Estimated by a model fitted to DFT

[ML-r2SCAN+rVV10] film of P4_2/mnm V8N(100) on P-3m1 CaO2H2(0001) (remark: this method failed a lab check: work of separation): W_sep = 0.8 J m-2
[ML-r2SCAN+rVV10] film of Cmcm TaB(001) on Cmcm ScGe(111): W_sep = 3.3 J m-2
[ML-r2SCAN+rVV10] film of Pb(111) on Y-terminated YB2(0001) (aluminium diboride type) (remark: this method has passed no lab check, and failed one on pairs that react): W_sep = 1.8 J m-2
[ML-r2SCAN+rVV10] film of Fm-3m TaC(100) on P-3m1 BaMg2As2(10-11) (remark: this method failed a lab check: work of separation): W_sep = 0.8 J m-2